Zr2FeGe2 [P4/mbm] / ML-DFT (r2SCAN) / plasma frequency ωp: 2.02 eV